ML estimates for materials that may not exist (not calculations).

* Cs2TcBrCl5 (space group I4mm, tetragonal): ML-r²SCAN+rVV10 shifted to the HSE06 gap ordinary refractive index at 589 nm 1.96
* Rb2Pb(SeO3)2 (space group R-3m): ML-r²SCAN shifted to the HSE06 gap ordinary refractive index at 589 nm 1.93
* Rb2NiO2 (space group I4/mmm, tetragonal): ML-r²SCAN+U+rVV10 shifted to the HSE06 gap ordinary refractive index at 589 nm 1.70
* BaMn2(SbO4)2 (space group P3_121, trigonal): ML-r²SCAN+U shifted to the HSE06 gap ordinary refractive index at 589 nm 1.85
* PbBPO6 (space group P-31c): ML-r²SCAN shifted to the HSE06 gap ordinary refractive index at 589 nm 2.17
* Ca10Zn2Cd3Sb10 (space group P4/mmm, tetragonal): ML-r²SCAN+rVV10 shifted to the HSE06 gap ordinary refractive index at 589 nm 4.29
* Ac2Cl2OS (space group P-3m1, trigonal): ML-r²SCAN shifted to the HSE06 gap ordinary refractive index at 589 nm 2.10
* KLi(SeH)2 (space group I4/m): ML-r²SCAN shifted to the HSE06 gap ordinary refractive index at 589 nm 1.92
* BaYb(OH)2Cl2 (space group P3m1, trigonal): ML-r²SCAN shifted to the HSE06 gap ordinary refractive index at 589 nm 1.85
* Na3As (space group P63/mmc): ML-r²SCAN shifted to the HSE06 gap ordinary refractive index at 589 nm 3.04
* Hf2Pd2IrBi (space group I-42d, tetragonal): ML-r²SCAN shifted to the HSE06 gap ordinary refractive index at 589 nm 4.93
* MgSiP2 (space group I-42d): ML-r²SCAN shifted to the HSE06 gap ordinary refractive index at 589 nm 3.04
* Rb2MnBeAs2 (space group P-4m2): ML-r²SCAN+rVV10 shifted to the HSE06 gap ordinary refractive index at 589 nm 3.16
* KLiMgSe2 (space group P3m1, trigonal): ML-r²SCAN shifted to the HSE06 gap ordinary refractive index at 589 nm 2.10
* RbNa2PO4 (space group I-42m): ML-r²SCAN+rVV10 shifted to the HSE06 gap ordinary refractive index at 589 nm 1.56
* CsK2PSe4 (space group I-42m, tetragonal): ML-r²SCAN+rVV10 shifted to the HSE06 gap ordinary refractive index at 589 nm 2.15
* TlCuO (space group I4_1/a, tetragonal): ML-r²SCAN+U shifted to the HSE06 gap ordinary refractive index at 589 nm 3.27
* InMn2F6 (space group P42/mnm): ML-r²SCAN shifted to the HSE06 gap ordinary refractive index at 589 nm 1.56
* NaBrI2 (space group R-3m, rhombohedral): ML-r²SCAN+rVV10 shifted to the HSE06 gap ordinary refractive index at 589 nm 1.75
* Pb2YUS6 (space group R3, rhombohedral): ML-r²SCAN+rVV10 shifted to the HSE06 gap ordinary refractive index at 589 nm 2.98
* Mg3Cu8Ge3Se12S (space group P-4, tetragonal): ML-r²SCAN shifted to the HSE06 gap ordinary refractive index at 589 nm 3.26
* Fr2ScBr5 (space group I4mm, tetragonal): ML-r²SCAN+rVV10 shifted to the HSE06 gap ordinary refractive index at 589 nm 1.82
* Ba3As2O8 (space group P-42_1c, tetragonal): ML-r²SCAN shifted to the HSE06 gap ordinary refractive index at 589 nm 1.77
* Zn(BrO3)2 (space group R3, rhombohedral): ML-r²SCAN+rVV10 shifted to the HSE06 gap ordinary refractive index at 589 nm 1.96